CdMo on amorphous HfO2 | ML-r2SCAN meta-GGA (remark: a learned potential made the glass; this method failed a lab check) | effective work function 3.79 eV
CdZn2Be2S5 (P1) | ML-HSE06+D3 | estimated VBM–CBM gap 4.00 eV
Ba2Pd3CaSb4(112) (P-4m2) | ML-r2SCAN+rVV10 | electron work function 3.70 eV
Cmc21 K2Se3(110) on Fm-3m Cu(100) | ML-r2SCAN+rVV10 (remark: this method failed a lab check) | interfacial work of separation 1.20 J m⁻²
Sr2O(CN2) (R-3m), Li at the Sr position (Li(Sr)) | ML-r2SCAN with HSE06 band edges (remark: further charges may be stable) | (-/0) acceptor level above the valence band 1.06 eV
Ca2Sc2V2WO11 (P-1) | ML-HSE06 hybrid DFT | ε∞ 4.66
Zr4BeB3F2 (R3m) | ML-r2SCAN meta-GGA | bulk resistivity at room temperature 34.4 μΩ-cm
a-GaO0.91N0.39 in contact with 4H-SiC | ML-r2SCAN with hybrid band edges (remark: a learned potential made the glass; this method failed a lab check) | conduction band offset (insulator relative to the semiconductor) -1.25 eV
MgHfPt4Sc2 (Amm2) | ML-r2SCAN meta-GGA | estimated VBM–CBM gap 0.00 eV
AgTa2F12 (P-1), (10-1) surface, from the bulk band edges | ML-r2SCAN+rVV10 | IP 9.47 eV
amorphous Ge22As8Se70 | ML-r2SCAN+D3 (remark: a learned potential made the glass) | energy of formation (E_form) -0.12 eV/atom
LiSmS2(112) (I41/amd), from the bulk band edges | ML-HSE06 hybrid DFT (remark: 4f levels left out) | IP 5.85 eV